Machine-learning estimates, not calculations

| Formula | Theory | Remark | Work of separation [J/m2] |
|---|---|---|---|
| Pnnm Zr2Se(100)/Pm-3m VRh3(110) | surrogate r2SCAN+rVV10 | - | 3.1 |
| R-3m PtCoO2(0001)/P4/nmm TmOI(001) | surrogate r2SCAN+rVV10 | this method failed a lab check: work of separation | 1.37 |
| P63/mmc Pt2Si3(10-10)/R-3m LiRhO2(10-14) | surrogate r2SCAN+rVV10 | this method failed a lab check: work of separation | 2.15 |
| Fm-3m SrSe(100)/Pnma Mg2SiO4(010) | surrogate r2SCAN+rVV10 | - | 0.96 |
| I4/mmm TaNi2(110)/F-43m GaAs(111)A | surrogate r2SCAN+rVV10 | this method failed a lab check: work of separation | 2.79 |
| Fm-3m Rh(100)/Pbam Bi2Al4O9(010) | surrogate r2SCAN+rVV10 | this method failed a lab check: work of separation | 0.77 |
| Pnma GeSe(100)/R-3m Bi4Te3(10-14) | surrogate r2SCAN+rVV10 | - | 0.36 |
| C2/m Hf2Te(001) on Pm-3m NbO(100) | surrogate r2SCAN+rVV10 | - | 1.92 |
| I4/mcm Ta5Si3(110)/P63/mmc Hf(10-11) | surrogate r2SCAN+rVV10 | - | 4.15 |
| Fddd RuAl2(111) on R-3c CaCO3(0001) | surrogate r2SCAN+rVV10 | - | 0.83 |
| Pbcn W2C(010)/P-31m Li2ZrF6(10-11) | surrogate r2SCAN+rVV10 | this method failed a lab check: work of separation | 1.05 |
| F-43m SiC(110)/P63/mmc LiO(0001) | surrogate r2SCAN+rVV10 | - | 1.31 |